Calculated results with some random noise added

ZnTe, (V_{Zn}–P_{Te}) defect complex
functional: approximate HSE06 hybrid DFT
remark: P_Te–v_Zn can rearrange into a lower defect
transition level ε(−1/−2) measured from the VBM: 0.88 eV

alpha-quartz SiO2 in P3_221, (K_{i}–Ge_{Si}) defect complex
functional: approximate HSE06 hybrid DFT
remark: the host may rearrange around Ge_Si–K_i(-1)
transition level ε(+1/−1) measured from the VBM: 4.94 eV

monoclinic HfO2, (N_{O}–Ba_{Hf}) defect complex
functional: approximate HSE06 hybrid DFT
transition level ε(−1/−3) measured from the VBM: 3.54 eV

zinc-blende Si0.5Ge0.5 in F-43m, (C_{Si}–C_{Si}) defect complex, long-range-ordered alloy
functional: approximate HSE06 hybrid DFT
remark: C_Si–C_Si can rearrange into a lower defect; C_Si(0) can rearrange into a lower defect
binding energy E_b (Fermi energy at the conduction band edge, energy cost of separating the pair): -0.19 eV